Estimates for ideal, clean interfaces

C49 ZrSi2(021)/tetragonal AlGaAs2(100) [zincblende (110)] by ML-estimated r2SCAN+rVV10 (remark: this method failed a lab check: work of separation) → interfacial work of separation 1.28 J/m2
cubic YMg(100)/hexagonal Pd2Ge(10-10) by ML-estimated r2SCAN+rVV10 → interfacial work of separation 3.45 J/m2
Pm-3m MgAg(100) on Fm-3m YB12(100) by ML-estimated r2SCAN+rVV10 → interfacial work of separation 2.44 J/m2
F-43m NiMnSb(100) on Pm-3n Mo3Si(110) by ML-estimated r2SCAN+rVV10 → interfacial work of separation 4.18 J/m2
Fm-3m Cu(100) on Fm-3m Rb2SnCl6(111) by ML-estimated r2SCAN+rVV10 (remark: this method failed a lab check: work of separation) → interfacial work of separation 0.97 J/m2
Pm-3m PaIr3(110) on Pm-3m ScPt3(100) by ML-estimated r2SCAN+rVV10 → interfacial work of separation 4.34 J/m2
cubic ZrMo2(111)/fcc Pd(100) by ML-estimated r2SCAN+rVV10 → interfacial work of separation 5.25 J/m2
I41/amd Sn(110) on I4/mmm MoSi2(001) by ML-estimated r2SCAN+rVV10 → interfacial work of separation 1.58 J/m2
rhombohedral LiPb(11-20)/cubic FeRh(110) by ML-estimated r2SCAN+rVV10 → interfacial work of separation 2.08 J/m2
bcc V(110)/CsCl-type NdCd(111) by ML-estimated r2SCAN+rVV10 → interfacial work of separation 2.94 J/m2
cubic YB6(110)/antiperovskite Ti3InN(111) by ML-estimated r2SCAN+rVV10 → interfacial work of separation 3.63 J/m2
tetragonal TaO2(110)/orthorhombic Ca3SiO(110) by ML-estimated r2SCAN+rVV10 (remark: this method failed a lab check: work of separation) → interfacial work of separation 1.94 J/m2
hexagonal Ti2InN(0001)/orthorhombic Pd3S(111) by ML-estimated r2SCAN+rVV10 → interfacial work of separation 4.73 J/m2
K(110)/N-terminated TaN(0001) (tungsten carbide type) interface by ML-estimated r2SCAN+rVV10 (remark: this method has passed no lab check, and failed one on pairs that react) → interfacial work of separation 2.01 J/m2
ZrSi2-type HfGe2(010)/orthorhombic PtF4(010) by ML-estimated r2SCAN+rVV10 (remark: this method failed a lab check: work of separation) → interfacial work of separation 5.04 J/m2
hexagonal WS2(0001)/rhombohedral MgPdF6(01-12) by ML-estimated r2SCAN+rVV10 → interfacial work of separation 0.29 J/m2
cubic LiI(100)/cubic Si(110) by ML-estimated r2SCAN+rVV10 → interfacial work of separation 0.34 J/m2
fcc Co(111)/orthorhombic ScGe2(001) by ML-estimated r2SCAN+rVV10 → interfacial work of separation 3.19 J/m2
Pm-3m BaSnO3(100) on Pnnm OsP2(101) by ML-estimated r2SCAN+rVV10 → interfacial work of separation 2.41 J/m2
Fm-3m LaH2(111) on I41/amd ThCl4(101) by ML-estimated r2SCAN+rVV10 (remark: this method failed a lab check: work of separation) → interfacial work of separation 0.64 J/m2
hexagonal LaCu2(10-10)/D88 Ti5Si3(0001) by ML-estimated r2SCAN+rVV10 → interfacial work of separation 3.32 J/m2
cubic Mo3Si(111)/cubic Fe(100) by ML-estimated r2SCAN+rVV10 → interfacial work of separation 4.17 J/m2
P63/mmc Ti2GaN(0001) on P-3m1 Ti2O(10-10) by ML-estimated r2SCAN+rVV10 → interfacial work of separation 4.49 J/m2
Sr(111)/orthorhombic perovskite-type CaSnO3(001) interface by ML-estimated r2SCAN+rVV10 (remark: this method failed a lab check: a work of adhesion's change between two substrates) → interfacial work of separation 2.35 J/m2
orthorhombic Mo2C(010)/hexagonal FeSn(0001) by ML-estimated r2SCAN+rVV10 → interfacial work of separation 4.16 J/m2
α2-Ti3Al(10-10)/tetragonal YSi2(103) by ML-estimated r2SCAN+rVV10 → interfacial work of separation 3.07 J/m2
Au(001)/anti-anatase-type Mo2N(100) interface by ML-estimated r2SCAN+rVV10 (remark: this method has passed no lab check, and failed one on pairs that react) → interfacial work of separation 2.78 J/m2
orthorhombic ScSi(010)/orthorhombic Pt3Ge2(001) by ML-estimated r2SCAN+rVV10 → interfacial work of separation 2.52 J/m2
marcasite-type CuSe2(001)/monoclinic MgV2O6(001) by ML-estimated r2SCAN+rVV10 (remark: this method failed a lab check: work of separation) → interfacial work of separation 0.34 J/m2
hexagonal Ti(10-10)/monoclinic Ga2O3(100) by ML-estimated r2SCAN+rVV10 (remark: this method failed a lab check: work of separation) → interfacial work of separation 2.27 J/m2
Nb(110)/B-terminated aluminium diboride-type HfB2(0001) interface by ML-estimated r2SCAN+rVV10 (remark: this method has passed no lab check, and failed one on pairs that react) → interfacial work of separation 6.88 J/m2
orthorhombic SrSn(010)/chalcopyrite-type CuPN2(100) by ML-estimated r2SCAN+rVV10 (remark: this method failed a lab check: work of separation) → interfacial work of separation 2.43 J/m2